# ML estimates (not simulated directly)

## Mg3Ni2Al (Fd-3m), V_Ni^0 defect, Ni-rich
ML-DFT-r2SCAN results
energy of formation: 1.5 eV

## Y3MoN7 (Cmcm), V_Y^0 defect, Y-rich
ML-DFT-r2SCAN results
energy of formation: 7.5 eV

## LiTiAgS3 (Pc), V_S^0 defect, S-rich
ML-DFT-r2SCAN results
energy of formation: 1.5 eV

## LaMg7Al5 (Imm2), V_Al^0 defect, Al-rich
ML-DFT-r2SCAN results
energy of formation: 0.8 eV